These calculated values have been blurred a little, so none is exact.

Approximate HSE06+SOC puts the electron barrier height shift for Sn_Si in the film at the a-Ti0.33Si0.67/Si interface (sample 3, site 1, neighbors: 4 Si) at -0.11 eV.
Applied to the RuB2/β-Ga2O3(001) metal-semiconductor junction (remark: this method failed its lab check), approximate r2SCAN with HSE06 band edges gives the Schottky barrier height for electrons as about -0.03 eV.
Next is a pair made of an O vacancy and a substitutional Ge impurity at the Y site (V_O–Ge_Y) in cubic Y2O3, where approximate DFT-r2SCAN puts the lowest calculated energy vs. the NN pair (charge +3, separation 4.22 Å) at about 1.3 eV.
Method: approximate DFT-r2SCAN; property: impurity-vacancy binding energy (positive for attraction); structure: diffusion of Pt-site Co via Pt vacancies in Pt (remark: In r2SCAN the guest polarises the host, so that the supercell has 24 Bohr magnetons at the lowest form, and 20 at the saddle; The program warned of saddle_point at the lowest form or on the highest hop, so an electronic state may not be the lowest); value: -0.01 eV.
For reference, the approximate HSE06+SOC Ev(In0.9375Al0.0625P) - Ev(InAs) for In0.9375Al0.0625P/InAs grown on InP(001) is about -0.51 eV.
Q: What is the approximate DFT-r2SCAN Ev(Si0.5Ge0.5) - Ev(Si) for the Si0.5Ge0.5/Si(111) heterointerface (remark: the alloy is an ordered stand-in)? A: 0.4 eV.
With exchange and correlation described by approximate r2SCAN (VASP, relaxed), the electron barrier height shift for sample 23 of the Si/amorphous Ti0.50Si0.50 junction with Si replaced by Ga at site 8 of the film (neighbour shell of 7 Ti and 2 Si) is -0.09 eV.
The approximate r2SCAN+rVV10 with HSE06 band edges value of the Ec(Y6WO12) - Ec(GaP) for rhombohedral Y6WO12(01-12) deposited on cubic GaP(110) is about 0.2 eV.
Entry for Au in Pd at 800 K: approximate DFT-r2SCAN grain boundary segregation free energy = about -0.30 eV.
This section concerns a vertical BN/MoTe2 heterostructure of monolayers (remark: this method failed a lab check: barrier for holes), whose Ev(MoTe2) - Ev(BN) in approximate r2SCAN+rVV10 with HSE06 band edges is about 1.5 eV.
With the approximate DFT-HSE06 functional, the E(Ge site, interior of Ge) − E(main interface site) for P in place of Ge or Si at the interface of Si0.5Ge0.5 on Ge(001) (1.55×10¹⁴ per cm²) (remark: the alloy is an ordered stand-in) works out to 0.16 eV.
In approximate DFT-HSE06, the (-1/-2) CTL above the VBM associated with a pair made of a S vacancy and a substitutional Ti impurity at the Mo site (V_S–Ti_Mo) in molybdenite (MoS2) (P6_3/mmc) is 0.64 eV.
The predicted binding energy Eb (> 0 is attractive) for (Mg_Ga-Mg_Ga)^0 from Mg_Ga^0 + Mg_Ga^0 for Mg on Ga's site next to Mg on Ga's site in beta-Ga2O3 (C2/m), using approximate PBE0, is -0.41 eV.
This section concerns Si/Si0.5Ge0.5 grown on Si0.5Ge0.5(001), whose Ev(Si) - Ev(Si0.5Ge0.5) in approximate HSE06+SOC is -0.14 eV.
For the site energy inside GaAs with respect to that inside Ge for the GaAs/Ge(001) interface containing Li interstitials (impurity sheet density 1.55×10¹⁴ cm⁻²), the approximate DFT-r2SCAN value is 0.12 eV.
Next is a pair made of a substitutional Y impurity at the Zr site and a substitutional Mg impurity at the Zr site (Y_Zr–Mg_Zr) in monoclinic ZrO2 (remark: the host may rearrange around Mg_Zr–Y_Zr(+1)), where approximate DFT-HSE06 puts the (+1/0) CTL below the CBM at 4.54 eV.
